interface of β-(AlxGa1−x)2O3 (x = 0.625) with β-(AlxGa1−x)2O3 (x = 0.75), pseudomorphic on β-AlIn0.25Ga0.75O3(001) by an ML model of a dielectric-dependent hybrid + spin-orbit coupling (remark: this method failed a lab check) -> conduction band offset ΔEc (positive if lower in β-Al1.25Ga0.75O3) 0.17 eV
B2O3(01−11) covered by NiAl(110) by ML-r2SCAN+rVV10 (remark: this method failed a lab check) -> interfacial cleavage energy 0.27 J/m^2
F-43m BeTe(110) on I4/mmm Bi2O2S(103) by ML-r2SCAN+rVV10 (remark: this method failed a lab check) -> work of separation (WoS) 0.86 J/m^2
o-trizirconium tetranitride, zirconium-site yttrium by ML-HSE06 (remark: further charges may be stable) -> (0/1−) charge transition level above the VBM 0.00 eV
Yb2SmGe9P6 (P1) by ML-r2SCAN (remark: 4f levels left out) -> estimated VBM–CBM gap 0.00 eV
BaHf2O5 (Cmcm), (011) surface by ML-RPBE -> energy of adsorption of CO (GGA-RPBE) -0.39 eV
Sr2Ti2Ag5BiS10 (#13) by ML-r2SCAN -> bulk elastic modulus 51.4 GPa
Y6Hf5N9 (#160) by ML-r2SCAN -> formation energy per atom -1.78 eV atom⁻¹
Ag(100) [Fm-3m]/CsPbCl3(100) [Pm-3m], lattice match 3 by ML-r2SCAN+rVV10 with HSE06 band edges (remark: this method failed a lab check) -> n-type barrier height 0.51 eV
double-layer InI3 by ML-r2SCAN+rVV10 (remark: this method failed a lab check) -> reversible work of separation per unit interface area 0.185 J/m^2
Pb3Ru3O10 (#44) by ML-HSE06 -> estimated VBM–CBM gap 0.00 eV
Sc3GaO6 (#1), temperature: 300 by ML-r2SCAN -> isotopically pure average lattice thermal conductivity at 300 K (r2SCAN, BTE) 8.5 W/m·K
amorphous Sr62Ti38 oxide by ML-r2SCAN (remark: a learned potential made the glass) -> total dielectric constant (electronic + ionic) 14.6
Sc8GeO3S3 (R-3m) by ML-HSE06 -> estimated VBM–CBM gap 0.00 eV
interface of HgxMg1−xS (x = 0.3125) with InxAl1−xAs (x = 0.1875), pseudomorphic on InP(001) by ML-HSE06 + spin-orbit coupling (remark: this method failed a lab check) -> conduction band offset ΔEc (positive if lower in Hg0.3125Mg0.6875S) 0.60 eV
CoIn2 on InAs(001) by ML-r2SCAN with HSE06 band edges (remark: this method failed a lab check) -> n-type barrier height -0.35 eV
Y2TeO2 (#62) by ML-DD-r2SCANH with spin-orbit coupling -> estimated VBM–CBM gap 2.27 eV
Mn2CuAl (#47) by ML-PBEsol -> electrical resistivity at 300 K 39.6 micro-ohm cm
ZnS(110) [F-43m] deposited on KYS2(10-14) [R-3m] by ML-r2SCAN+rVV10 (remark: this method failed a lab check) -> work of separation (WoS) 0.57 J/m^2
Cs3Fe5As2O12 (C2/c) by ML-r2SCAN+U -> estimated VBM–CBM gap 2.36 eV
RbNa2AsO4 (#33) by ML-r2SCAN -> high-frequency dielectric constant ε∞ 2.45
Hg2Ge2Sb3P (#5) by ML-HSE06 -> formation energy per atom 0.08 eV atom⁻¹
CrSnO4 (#65), (010) slab, from the bulk band edges by ML-r2SCAN -> ionization potential 6.86 eV
ordered Ba0.5Ca2.5As2 (#164), arsenic-site sulfur by ML-HSE06 (remark: further charges may be stable) -> (0/1−) charge transition level above the VBM 1.80 eV